Surrogate-model predictions

compound  space group  case  functional  remark  result
Al2H10Pt3  Pnnm  neutral platinum vacancy defect, in the platinum-rich limit  ML-r2SCAN meta-GGA  -  formation enthalpy 0.5 eV
1L-MoSSe (S side down)/Ru(0001)  -  -  ML-r2SCAN+rVV10 with HSE06 band edges  this method failed a lab check  φ_Bn 0.6 eV
amorphous As0.43Sb0.21Se0.36  -  -  ML-r2SCAN+rVV10  a learned potential made the glass  ΔE_form 0.0 eV atom⁻¹
Cu2NiO9Si3  Pba2  (110) surface plane, from the bulk band edges  ML-HSE06 hybrid DFT  -  VBM depth below vacuum 8.3 eV